Surrogate-model predictions

hcp Lu(10-10)/cubic CaO(100) interface
functional: ML-estimated r2SCAN+rVV10
remark: this method failed a lab check: work of separation
work of interfacial separation: 1.47 J/m²

face-centered cubic Ag(100)/hexagonal Na3As(10-10) interface
functional: ML-estimated r2SCAN+rVV10
remark: this method failed a lab check: work of separation
work of interfacial separation: 0.76 J/m²